Predictions of a model fitted to DFT for possibly hypothetical materials (not first-principles results).

[ML-HSE06 + spin-orbit coupling] In0.25Ga0.75As/Ge on GaAs(001) (remark: this method failed a lab check): valence band discontinuity ΔE_v (positive if higher in In0.25Ga0.75As) = -0.44 eV
[ML-r2SCAN+rVV10] orthorhombic P (Cmce, no. 64), dilute Bi solute: dissolution energy from the elemental solute = 1.42 eV